A fitted model's guesses (not simulated directly):

ML-r2SCAN+SOC run on rhombohedral MoO24P6Ti3 (R3) finished: r2SCAN band gap with spin-orbit coupling = 2.25 eV
ML-r2SCAN+rVV10 run on monoclinic Fe2Sb2Te5 (C2/m) finished: Im ε_inter at ħω = 1 eV = 29.4
ML-r2SCAN run on Sr2CaAgHf3TaO12 (P1) finished: energy of cohesion = 6.80 eV atom⁻¹
ML-r2SCAN run on MnMg3 (I4/mmm) finished: density = 2.68 g/cm^3